amorphous silicon zirconium niobium hafnium oxynitride (Si0.45Zr0.23Nb0.21Hf0.11O1.584N0.348) by ML-r²SCAN+rVV10 (remark: a learned potential made the glass) -> Young's modulus 106 GPa
amorphous La0.42Hf0.34Al0.19Ba0.05Ox by ML-r²SCAN+rVV10 (remark: a learned potential made the glass) -> Young's modulus 98 GPa
amorphous Fe–Ge–As–Sb (36 at.% Fe, 22 at.% Ge, 10 at.% As and 32 at.% Sb) by ML-r²SCAN+rVV10 (remark: a learned potential made the glass) -> Young's modulus 58 GPa
W–Al–Ta glass (75 at.% W, 17 at.% Al and 8 at.% Ta) by ML-r2SCAN meta-GGA (remark: a learned potential made the glass; the modulus is about 15% above a fully relaxed glass's) -> Young's modulus 213 GPa
amorphous Zn0.72In0.18Al0.1Ox by ML-r²SCAN+rVV10 (remark: a learned potential made the glass) -> Young's modulus 97 GPa
amorphous Ge–As–Se (36 at.% Ge, 31 at.% As and 33 at.% Se) by ML-r²SCAN+rVV10 (remark: a learned potential made the glass) -> Young's modulus 30.5 GPa
amorphous Hf59In41 oxide by ML-r²SCAN+rVV10 (remark: a learned potential made the glass) -> Young's modulus 129 GPa
amorphous Ta0.46Hf0.42Si0.12Ox by ML-r²SCAN+rVV10 (remark: a learned potential made the glass) -> Young's modulus 104 GPa
Fe–Co–B glass (53 at.% Fe, 38 at.% Co and 9 at.% B) by ML-r2SCAN meta-GGA (remark: a learned potential made the glass; the modulus is about 15% above a fully relaxed glass's) -> Young's modulus 159 GPa
amorphous Al56In19Zn15Ba10 oxide by ML-r²SCAN+rVV10 (remark: a learned potential made the glass) -> Young's modulus 105 GPa
amorphous silicon calcium boron oxynitride (Si0.68Ca0.2B0.12O0.834N0.604) by ML-r²SCAN+rVV10 (remark: a learned potential made the glass) -> Young's modulus 108 GPa
amorphous lanthanum silicon oxynitride (La0.94Si0.06O1.151N0.253) by ML-r²SCAN+rVV10 (remark: a learned potential made the glass) -> Young's modulus 74 GPa
amorphous Ge–C (41 at.% Ge and 59 at.% C, 2.359 g/cm3) by ML-r²SCAN+rVV10 (remark: a learned potential made the glass) -> Young's modulus 172 GPa
amorphous Ta0.41Si0.41P0.18Ox by ML-r²SCAN+rVV10 (remark: a learned potential made the glass) -> Young's modulus 70 GPa
amorphous Hf0.73B0.19Ba0.08Ox by ML-r²SCAN+rVV10 (remark: a learned potential made the glass) -> Young's modulus 116 GPa
amorphous silicon boron aluminum oxynitride (Si0.48B0.42Al0.1O1.244N0.331) by ML-r²SCAN+rVV10 (remark: a learned potential made the glass) -> Young's modulus 73 GPa
amorphous Co60Hf40 by ML-r2SCAN meta-GGA (remark: a learned potential made the glass; the modulus is about 15% above a fully relaxed glass's) -> Young's modulus 123 GPa
amorphous Sb84B16 oxynitride with 35% N by ML-r²SCAN+rVV10 (remark: a learned potential made the glass) -> Young's modulus 58 GPa
amorphous SiPbOx (Si:Pb = 84:16) by ML-r²SCAN+rVV10 (remark: a learned potential made the glass) -> Young's modulus 54 GPa
amorphous Ti40Zr32Lu15Al13 oxide by ML-r²SCAN+rVV10 (remark: a learned potential made the glass) -> Young's modulus 129 GPa
amorphous GeCH (atomic ratio Ge:C:H = 12:54:34, 2.067 g/cm3) by ML-r²SCAN+rVV10 (remark: a learned potential made the glass) -> Young's modulus 131 GPa
amorphous Zr0.62Ta0.27Al0.11Ox by ML-r²SCAN+rVV10 (remark: a learned potential made the glass) -> Young's modulus 127 GPa
amorphous C75Ni16Cu9 at 3.096 g/cm³ by ML-r²SCAN+rVV10 (remark: a learned potential made the glass) -> Young's modulus 475 GPa
amorphous Ge–Sb–Se–S (4 at.% Ge, 64 at.% Sb, 8 at.% Se and 24 at.% S) by ML-r²SCAN+rVV10 (remark: a learned potential made the glass) -> Young's modulus 27.1 GPa